ML-r²SCAN predicts that Cs6Ni3Te2S4 (P4/mbm) (remark: without LO-TO splitting) has a top zone-centre optical mode of 373 1/cm. ML-r2SCANh gives Ba2Ti3S8 (P6_3mc) (remark: without LO-TO splitting) a top zone-centre optical mode of 397 1/cm. ML-r2SCAN+rVV10 predicts that LiLa2S3 (P-3m1) (remark: without LO-TO splitting) has a top zone-centre optical mode of 309 1/cm. ML-r²SCAN predicts that CoNb3 (P4_2/m) (remark: without LO-TO splitting) has a top zone-centre optical mode of 285 1/cm. ML-r2SCAN+rVV10 predicts that Ge2SiS4 (P2_1/c) (remark: without LO-TO splitting) has a top zone-centre optical mode of 558 1/cm. ML-r²SCAN predicts that Dy3InFe4Rh2N (C2) (remark: without LO-TO splitting) has a top zone-centre optical mode of 531 1/cm. ML-r²SCAN predicts that Ba2P6O17 (P2_1/c) (remark: without LO-TO splitting) has a top zone-centre optical mode of 1375 1/cm. ML-r2SCAN+U gives K2Fe2O(BO3)2 (P321) (remark: without LO-TO splitting) a top zone-centre optical mode of 1317 1/cm. ML-r²SCAN gives Li3MgAsP3 (P3) (remark: without LO-TO splitting) a top zone-centre optical mode of 448 1/cm. ML-r2SCAN+U gives Ba3CoRu2O9 (P-3m1) (remark: without LO-TO splitting) a top zone-centre optical mode of 715 1/cm. ML-r²SCAN gives Li2Tm2B2TeO10 (P2_1/c) (remark: without LO-TO splitting) a top zone-centre optical mode of 1374 1/cm. ML-r²SCAN predicts that CuAu7(SeO3)8 (P1) (remark: without LO-TO splitting) has a top zone-centre optical mode of 880 1/cm. ML-r2SCAN+rVV10 predicts that Cs2Mg3MnTe4S2 (I41/acd) (remark: without LO-TO splitting) has a top zone-centre optical mode of 383 1/cm. ML-r²SCAN gives Ca5MnS6 (C2/m) (remark: without LO-TO splitting) a top zone-centre optical mode of 291 1/cm. ML-r²SCAN gives AgCsAl2S4 (P4_1) (remark: without LO-TO splitting) a top zone-centre optical mode of 505 1/cm. ML-r²SCAN gives SrB4O7 (P6_3/m) (remark: without LO-TO splitting) a top zone-centre optical mode of 1437 1/cm. ML-r²SCAN gives Na3PO4 (Pmn2_1) (remark: without LO-TO splitting) a top zone-centre optical mode of 1051 1/cm. ML-HSE06+D3 gives CdBeS2 (R3m) (remark: without LO-TO splitting) a top zone-centre optical mode of 550 1/cm. ML-r²SCAN gives Cs2TiO3 (Cmce) (remark: without LO-TO splitting) a top zone-centre optical mode of 840 1/cm. ML-r2SCAN+rVV10 gives CsSn3Te3SeS15 (P-1) (remark: without LO-TO splitting) a top zone-centre optical mode of 406 1/cm. ML-r2SCAN+U+rVV10 gives Ca2MnF6 (P-3m1) (remark: without LO-TO splitting) a top zone-centre optical mode of 447 1/cm. ML-r²SCAN predicts that BaBiMgF7 (P2_1/c) (remark: without LO-TO splitting) has a top zone-centre optical mode of 521 1/cm. ML-r²SCAN gives MgY2O4 (I41/amd) (remark: without LO-TO splitting) a top zone-centre optical mode of 620 1/cm. ML-r²SCAN gives Ca2InAlO5 (R-3c) (remark: without LO-TO splitting) a top zone-centre optical mode of 814 1/cm. ML-r²SCAN predicts that MnIn2Se2S2 (C2) (remark: without LO-TO splitting) has a top zone-centre optical mode of 307 1/cm. ML-r2SCAN+U gives SrHfV3O8 (C2/m) (remark: without LO-TO splitting) a top zone-centre optical mode of 739 1/cm. ML-r2SCAN+U gives TeSO6 (P4/mcc) (remark: without LO-TO splitting) a top zone-centre optical mode of 1148 1/cm. ML-PBEsol+U gives GeVO3 (Pnma) (remark: without LO-TO splitting) a top zone-centre optical mode of 746 1/cm. ML-r2SCAN+U predicts that Ra3MnO5 (I4/mcm) (remark: without LO-TO splitting) has a top zone-centre optical mode of 735 1/cm. ML-r²SCAN predicts that ZnMnSe2 (I-42d) (remark: without LO-TO splitting) has a top zone-centre optical mode of 227 1/cm. ML-r²SCAN predicts that CuMg14GaO16 (P4/mmm) (remark: without LO-TO splitting) has a top zone-centre optical mode of 644 1/cm. ML-r2SCAN+rVV10 predicts that MgSi4Ge2Bi6Au2 (Pm) (remark: without LO-TO splitting) has a top zone-centre optical mode of 366 1/cm.